| Formula | Space group | Functional | Result |
|---|---|---|---|
| orthorhombic Zn<sub>2</sub>SnSb<sub>2</sub>Te | Immm | ML-r2SCAN+rVV10 | plasma energy 1.42 eV |
| orthorhombic Zr<sub>2</sub>GaTe | Cmcm | ML-r2SCAN+rVV10 | plasma energy 2.97 eV |
| orthorhombic AlZn<sub>5</sub>Fe<sub>4</sub>Cu<sub>4</sub>Pd<sub>4</sub> | Pnma | ML-r²SCAN | plasma energy 4.17 eV |
| rhombohedral Cs<sub>8</sub>Ti<sub>5</sub>Ga<sub>2</sub>Se | R3m | ML-r²SCAN | Drude plasma frequency calculated with r2SCAN 1.09 eV |
| hexagonal Nb<sub>3</sub>NiRhPtAl<sub>3</sub> | P-6 | ML-r²SCAN | plasma energy 2.36 eV |
| orthorhombic Y<sub>4</sub>IrSe<sub>2</sub>S | Imma | ML-r²SCAN | plasma energy 2.57 eV |
| CaLaIrCu | Amm2 | ML-r²SCAN | plasma energy 3.46 eV |
| tetragonal Pb<sub>4</sub>GeAs | P4/mcc | ML-r²SCAN | plasma energy 4.69 eV |
| rhombohedral YNb<sub>31</sub>N<sub>32</sub> | R3m | ML-r²SCAN | plasma energy 2.98 eV |
| orthorhombic Sc<sub>3</sub>Hf | Imm2 | ML-r²SCAN | plasma energy 2.62 eV |
| tetragonal Y<sub>2</sub>Pd<sub>3</sub>AuGa<sub>4</sub> | P-4m2 | ML-r²SCAN | plasma energy 5.10 eV |
| tetragonal Ti<sub>5</sub>Cu<sub>4</sub>Ga | P4/mmm | ML-r²SCAN | plasma energy 3.61 eV |
| monoclinic Ca<sub>6</sub>Mg<sub>6</sub>Re<sub>5</sub>C<sub>15</sub> | C2/m | ML-r²SCAN | plasma energy 1.67 eV |
| orthorhombic Ti<sub>5</sub>Mn<sub>4</sub>CoSi<sub>8</sub>Ni<sub>7</sub> | Cmc2<sub>1</sub> | ML-r²SCAN | plasma energy 1.42 eV |
| Ba4Mg6Al2Ge7 | P4/nmm | ML-r²SCAN | plasma energy 2.54 eV |
| orthorhombic SrZnAl<sub>2</sub> | Cmcm | ML-r²SCAN | plasma energy 4.35 eV |